Estimated by a model fitted to DFT

| crystal | symmetry | case | method | remark | result |
|---|---|---|---|---|---|
| zinc-blende Si0.5Ge0.5 | - | Au-P pair (Au_Si–P_Ge), an ordered alloy | estimated HSE06 hybrid DFT | shallow levels aren't counted | double acceptor level (2−/−) above E_v 1.06 eV |
| gallium nitride (GaN) | - | C-Y pair (C_Ga–Y_Ga) | estimated HSE06 hybrid DFT | shallow levels aren't counted | double donor level (+/2+) above E_v 0.35 eV |
| rutile tin dioxide | P4_2/mnm | P-N pair (P_Sn–N_i) | surrogate HSE06 hybrid DFT | shallow levels aren't counted | donor level (0/+) above E_v 1.97 eV |
| monoclinic gallium oxide | - | Co-Ga pair (Co_i–Ga_i) | ML-estimated HSE06 hybrid DFT | shallow levels aren't counted | transition level (2+/4+) above E_v 3.12 eV |
| monoclinic hafnium oxide | P2_1/c | I-Sn pair (I_O–Sn_Hf) | ML-estimated HSE06 hybrid DFT | shallow levels aren't counted | transition level (+/3+) above E_v 1.01 eV |
| ordered Hf0.5Zr0.5O2 | Pc | C-Be pair (C_O–Be_i), an ordered alloy | ML-predicted HSE06 hybrid DFT | shallow levels aren't counted | transition level (2+/6+) above E_v 2.51 eV |
| cubic ceria | - | Co-Fe pair (Co_i–Fe_i) | ML-HSE06 hybrid DFT | shallow levels aren't counted | acceptor level (−/0) above E_v 3.4 eV |
| germanium (Ge) | - | Fe-F pair (Fe_Ge–F_i) | ML-predicted HSE06 hybrid DFT | shallow levels aren't counted | transition level (−/+) above E_v 0.17 eV |
| theta-Al2O3 | C2/m | Mg on Al's site next to interstitial F | surrogate HSE06 hybrid DFT | shallow levels aren't counted | double acceptor level (2−/−) above E_v 2.23 eV |
| anatase titanium dioxide | I4_1/amd | Se-Co pair (Se_O–Co_i) | estimated HSE06 hybrid DFT | shallow levels aren't counted | transition level (5+/6+) above E_v 1.24 eV |
| cubic diamond (carbon) | - | Ga-Ge pair (Ga_C–Ge_C) | ML-HSE06 hybrid DFT | shallow levels aren't counted | donor level (0/+) above E_v 2.21 eV |
| InGaZnO4 | P2/m | Ag on In's site next to Li on Zn's site, an ordered alloy | ML-predicted HSE06 hybrid DFT | shallow levels aren't counted | donor level (0/+) above E_v 0.32 eV |
| h-boron nitride | P6_3/mmc | Li-W pair (Li_B–W_B) | estimated HSE06 hybrid DFT | shallow levels aren't counted | double donor level (+/2+) above E_v 1.35 eV |
| monoclinic zirconia | P2_1/c | W-Mn pair (W_Zr–Mn_i) | ML-HSE06 hybrid DFT | shallow levels aren't counted | transition level (5+/6+) above E_v 0.86 eV |
| tetragonal SrTiO3 | I4/mcm | Ba on Ti's site next to La on Sr's site | surrogate HSE06 hybrid DFT | shallow levels aren't counted | transition level (−/+) above E_v 1.34 eV |
| beta-Si3N4 | P63/m | La on Si's site next to P on N's site | estimated HSE06 hybrid DFT | shallow levels aren't counted | transition level (3−/−) above E_v 5.59 eV |
| 4H-silicon carbide | - | Zn-N pair (Zn_C–N_i) | ML-predicted HSE06 hybrid DFT | shallow levels aren't counted | acceptor level (−/0) above E_v 1.58 eV |
| rhombohedral LaAlO3 | R-3c | Y on Al's site next to interstitial Al | ML-HSE06 hybrid DFT | shallow levels aren't counted | transition level (+/3+) above E_v 4.41 eV |
| disilicon dinitride oxide (Si2N2O) | Cmc2_1 | Al-Cu pair (Al_Si–Cu_i) | surrogate HSE06 hybrid DFT | shallow levels aren't counted | transition level (2−/0) above E_v 5.45 eV |
| cubic indium oxide | - | B-Be pair (B_In–Be_In) | estimated HSE06 hybrid DFT | shallow levels aren't counted | double donor level (+/2+) above E_v 0.58 eV |
| aluminum nitride (AlN) | - | C-Hf pair (C_Al–Hf_Al) | ML-predicted HSE06 hybrid DFT | shallow levels aren't counted | double donor level (+/2+) above E_v 3.22 eV |
| tungstenite (tungsten disulfide) | P6_3/mmc | Li-C pair (Li_W–C_i) | surrogate HSE06 hybrid DFT | shallow levels aren't counted | donor level (0/+) above E_v 0.32 eV |
| hafnium silicate (HfSiO4) | I4_1/amd | F-Sb pair (F_O–Sb_Si) | ML-estimated HSE06 hybrid DFT | shallow levels aren't counted | transition level (4−/2−) above E_v 7.03 eV |
| molybdenite (molybdenum disulfide) | P6_3/mmc | O-Fe pair (O_S–Fe_i) | estimated HSE06 hybrid DFT | shallow levels aren't counted | donor level (0/+) above E_v 1.24 eV |